Estimates, from a fitted model

For each compound: ML-estimated fundamental band gap [eV]; ML-estimated room-temperature thermal conductivity [W m⁻¹ K⁻¹]; ML-estimated volume per atom [Å³]; ML-estimated bulk modulus [GPa]
Gd3BSe3O3 2.01 1.8 19.0 76
AgAsPdS4 1.61 1.3 22 27.6
Sr3Si2O5F4 7.39 1.8 14.0 77
Ge0.99Al0.01 0.75 18 23 71
HfH6Cl6O20 7.00 1.6 12.9 17.1
Tb3ONS2 [C2/m, #12] 2.49 2.5 19.6 91
Ga0.9Fe0.1Sb0.95Te0.05 0.72 4.0 27 57
Co2.8Ni0.2O4 1.40 9 9.4 215